Estimates for ideal, clean interfaces

We ran ML-estimated r2SCAN+rVV10 on CoGe(100)/Ta2Si(211) and found that its work of separation is 3.86 J/m².